{"formula": "Ge₃SiTe₅ (001)", "sg": "P2₁/c", "xc": "ML-r²SCAN", "ionization energy [eV]": 4.9}